Ca3As4In2? ML-estimated Debye temperature is 317 K.
Ce0.8La0.2Ni0.8Bi2.03? ML-estimated Debye temperature is 188 K.